Estimates, from a fitted model

Columns: ML-estimated bulk modulus [GPa]; ML-estimated melting point [kelvins]; ML-estimated Debye temperature [K]; ML-estimated thermal conductivity [W/(cm K)]; ML-estimated formation energy [eV/atom]
Zn$_{2}$CeSi$_{2}$ = 90, 1422, 350, 0.115, -0.50
Al$_{2}$SrLa$_{2}$O$_{7}$ = 160, 2085, 550, 0.0387, -3.62
SnAs$_{2}$ = 51, 813, 240, 0.150, -0.08
FePO$_{3}$ = 90, 1253, 490, 0.0382, -2.12
Mn$_{2}$Si$_{4}$Ru$_{3}$ = 190, 1659, 490, 0.095, -0.51
P$_{3}$Os$_{2}$ (No. 194) = 230, 1820, 470, 0.185, -0.49
Ti$_{0.75}$Ir$_{0.25}$Mn$_{2}$ = 150, 1633, 430, 0.067, -0.30
BRu$_{2}$ = 320, 1935, 480, 0.189, -0.15
FeReSe$_{4}$ = 65, 1244, 260, 0.0318, -0.37
CoH$_{2}$WO$_{5}$ = 73, 1005, 360, 0.0233, -1.62
Ge$_{3}$P$_{4}$ = 52, 1049, 370, 0.087, -0.09
Cd$_{2}$CrSe$_{5}$ = 34, 1019, 180, 0.0106, -0.50
Ge$_{0.93}$Sn$_{0.07}$ = 71, 900, 340, 0.096, -0.01
SiNb$_{2}$ = 190, 2718, 480, 0.275, -0.61
Ir$_{2}$La$_{2}$S$_{7}$ = 100, 1703, 290, 0.0310, -1.38
NiO2 = 75, 1279, 470, 0.61, -0.77
VNO (No. 122) = 100, 1386, 500, 0.093, -1.53
Cd$_{0.8}$Be$_{0.2}$Te = 45, 1226, 180, 0.0176, -0.47
Cu2Si5Rh4 = 180, 1353, 410, 0.157, -0.54
Ba$_{3}$P = 13, 991, 100, 0.0399, -0.69
Te$_{2}$Pd$_{7}$ = 140, 1239, 190, 0.117, -0.27
Mn$_{2}$La$_{2}$O$_{5}$ = 120, 2020, 380, 0.0288, -3.00
CoNdGe$_{2}$ = 110, 1600, 320, 0.171, -0.67
YSb$_{12}$ = 44, 853, 200, 0.073, -0.19